Estimates for ideal, clean interfaces

formula & functional & remark & work of separation [J/m²] \\
\hline
rhombohedral neodymium aluminate (11-20)/hexagonal aluminum nitride (11-20) & estimated r2SCAN+rVV10 & - & 2.11 \\
CuZn(110) on LaGaO3(120) (orthorhombic perovskite structure) & estimated r2SCAN+rVV10 & this method failed a lab check: a work of adhesion's change between two substrates & 1.15 \\
C2/m TaSb2(20-1) on P4/mmm MnPd(001) & estimated r2SCAN+rVV10 & - & 2.59 \\
cubic HfW2 (111)/orthorhombic barium iodide (001) & estimated r2SCAN+rVV10 & this method failed a lab check: work of separation & 1.15 \\
Cmcm YGe(010) on Fm-3m Ag(111) & estimated r2SCAN+rVV10 & - & 1.82 \\
Td-TaIrTe4 (001)/fcc copper (111) & estimated r2SCAN+rVV10 & - & 1.08 \\
hexagonal cadmium (0001)/cubic hafnium oxide (111) & estimated r2SCAN+rVV10 & this method failed a lab check: work of separation & 0.53 \\
P63/mmc Cd(10-11) on C2 Ni5Ge3(110) & estimated r2SCAN+rVV10 & - & 2.2 \\
orthorhombic barium indate (100)/tetragonal rubidium azide (001) & estimated r2SCAN+rVV10 & - & 1.32 \\
rhombohedral aluminum carbide (0001)/α-CaF2 (111) & estimated r2SCAN+rVV10 & - & 0.42 \\
aluminum (001) on top of tungsten monoboride (112) & estimated r2SCAN+rVV10 & this method has passed no lab check, and failed one on pairs that react & 3.02 \\
nickel (111) on top of Sr-terminated strontium zirconate (101) & estimated r2SCAN+rVV10 & this method failed a lab check: a work of adhesion's change between two substrates & 1.41 \\
orthorhombic bismuth indate (010)/tetragonal lanthanum oxyfluoride (001) & estimated r2SCAN+rVV10 & - & 1.28 \\
ruthenium aluminide (110) on top of Al-terminated titanium aluminum carbide 312 (0001) & estimated r2SCAN+rVV10 & this method has passed no lab check, and failed one on pairs that react & 4.07 \\
P-6m2 WC(10-10) on R-3m Ca2AsI(0001) & estimated r2SCAN+rVV10 & this method failed a lab check: work of separation & 0.37 \\
ζ-Fe2N-type divanadium carbide (111)/orthorhombic rubidium pentasulfide (001) & estimated r2SCAN+rVV10 & this method failed a lab check: work of separation & 3.82 \\
cubic cadmium telluride (100)/tetragonal strontium hydride chloride (001) & estimated r2SCAN+rVV10 & - & 0.21 \\
Fm-3m VH2(110) on P2/c InTaO4(110) & estimated r2SCAN+rVV10 & this method failed a lab check: work of separation & 1.96 \\
Pm-3m YbHg(110) on Fm-3m ScAs(100) & estimated r2SCAN+rVV10 & - & 1.44 \\
tetragonal zinc germanium phosphide (100)/pyrochlore lanthanum stannate (100) & estimated r2SCAN+rVV10 & - & 2.85 \\
bct indium (101)/cubic HfRu (111) & estimated r2SCAN+rVV10 & - & 3.39 \\
cubic ceria (111)/trigonal platinum disulfide (0001) & estimated r2SCAN+rVV10 & - & 0.39 \\
P213 CoSi(110) on F-43m SiGe(110) & estimated r2SCAN+rVV10 & this method failed a lab check: work of separation & 2.29 \\
orthorhombic SrGa2Te4 (010)/orthorhombic Ca3GeO (110) & estimated r2SCAN+rVV10 & - & 1.26 \\
hexagonal hafnium (0001)/tetragonal copper gallium sulfide (101) & estimated r2SCAN+rVV10 & this method failed a lab check: work of separation & 2.66 \\
cerium (111) on top of yttrium orthovanadate (100) & estimated r2SCAN+rVV10 & this method failed a lab check: a work of adhesion's change between two substrates & 1.76 \\
cubic V3Sb (100)/cubic hafnium oxide (110) & estimated r2SCAN+rVV10 & this method failed a lab check: work of separation & 1.88 \\
cubic TiIr3 (111)/cubic LaRu2 (111) & estimated r2SCAN+rVV10 & - & 3.82 \\
orthorhombic titanium monosilicide (210)/tetragonal Ir3Si (101) & estimated r2SCAN+rVV10 & - & 4.56 \\
P4/mbm YB4(100) on Pnma PdGe(011) & estimated r2SCAN+rVV10 & - & 2.22 \\
tetragonal niobium arsenide (101)/tetragonal chromium dioxide (100) & estimated r2SCAN+rVV10 & - & 1.85 \\
B2 NdCd (110)/monoclinic Pt3Si (10-1) & estimated r2SCAN+rVV10 & - & 3.39 \\